Machine-learning estimates, not calculations

Within surrogate r2SCAN+rVV10, hexagonal Sr(10-11) on tetragonal TaP(001) is found to have a work of separation of 2.13 J m⁻².

Within surrogate r2SCAN+rVV10, orthorhombic SrNbO3(010) on orthorhombic Y3Ge5(001) is found to have a work of separation of 2.06 J m⁻².

rhombohedral Ca2Pt3O8(0001) on rhombohedral MgPSe3(0001) was studied in surrogate r2SCAN+rVV10, where its work of separation equals 0.36 J m⁻².

tetragonal BaTiO3(210) on rhombohedral RbHoSe2(10-14) was studied in surrogate r2SCAN+rVV10, where its work of separation equals 1.34 J m⁻².